Estimated by a model fitted to DFT

Within ML-estimated r²SCAN+rVV10, 4H SiC(0001)A on trigonal SrMg2N2(0001) is found to have a work per unit area to separate the interface into two free surfaces of 2.81 J/m².
P-43m Cu3VS4(100) on Fm-3m PrN(100) was studied in ML-estimated r²SCAN+rVV10, where its work per unit area to separate the interface into two free surfaces equals 1.26 J/m².
cubic NbRh3(111) on trigonal GeO2(10-10) was studied in ML-estimated r²SCAN+rVV10 (remark: this method failed a lab check: work of separation), where its work per unit area to separate the interface into two free surfaces equals 3.36 J/m².
P63/mmc Ru(0001) on I4/mmm Th2N2Te(101) was studied in ML-estimated r²SCAN+rVV10 (remark: this method failed a lab check: work of separation), where its work per unit area to separate the interface into two free surfaces equals 1.47 J/m².
Within ML-estimated r²SCAN+rVV10, hexagonal Pt2Ge(11-21) on TiO2(101) [I4_1/amd] (remark: this method failed a lab check: work of separation) is found to have a work per unit area to separate the interface into two free surfaces of 0.88 J/m².
Within ML-estimated r²SCAN+rVV10, P4/nmm HfSiS(001) on R3m GeTe(11-20) (remark: this method failed a lab check: work of separation) is found to have a work per unit area to separate the interface into two free surfaces of 0.37 J/m².
Within ML-estimated r²SCAN+rVV10, cubic Ir(100) on W(110) [Im-3m] is found to have a work per unit area to separate the interface into two free surfaces of 7.22 J/m².
Within ML-estimated r²SCAN+rVV10, tetragonal Sr3Ti2O7(001) on tetragonal ZnAl2Se4(001) is found to have a work per unit area to separate the interface into two free surfaces of 1.23 J/m².
Ag(111) on top of Si-terminated CoSi(111) (FeSi type) was studied in ML-estimated r²SCAN+rVV10 (remark: this method has passed no lab check, and failed one on pairs that react), where its reversible work per unit area to separate the interface into two free surfaces equals 2.37 J/m².
Within ML-estimated r²SCAN+rVV10, Os(0001) on top of NaTaO3(001) (orthorhombic perovskite type) (remark: this method failed a lab check: a work of adhesion's change between two substrates) is found to have a reversible work per unit area to separate the interface into two free surfaces of 1.14 J/m².
La(001) on BaSO4(100) (baryte structure) was studied in ML-estimated r²SCAN+rVV10 (remark: this method failed a lab check: a work of adhesion's change between two substrates), where its reversible work per unit area to separate the interface into two free surfaces equals 0.92 J/m².
cubic NbIr3(111) on trigonal La2O2Se(0001) was studied in ML-estimated r²SCAN+rVV10 (remark: this method failed a lab check: work of separation), where its work per unit area to separate the interface into two free surfaces equals 1.64 J/m².
R-3m PtCoO2(01-12) on P31c Ge3N4(10-10) was studied in ML-estimated r²SCAN+rVV10 (remark: this method failed a lab check: work of separation), where its work per unit area to separate the interface into two free surfaces equals 1.34 J/m².
Within ML-estimated r²SCAN+rVV10, hexagonal Zr2InN(0001) on orthorhombic SrNbO3(010) is found to have a work per unit area to separate the interface into two free surfaces of 2.8 J/m².
Within ML-estimated r²SCAN+rVV10, Fm-3m PtIn2(111) on Fd-3m PrPt2(100) is found to have a work per unit area to separate the interface into two free surfaces of 2.39 J/m².
tetragonal BaO2(001) on orthorhombic BeAl2O4(101) was studied in ML-estimated r²SCAN+rVV10, where its work per unit area to separate the interface into two free surfaces equals 1.03 J/m².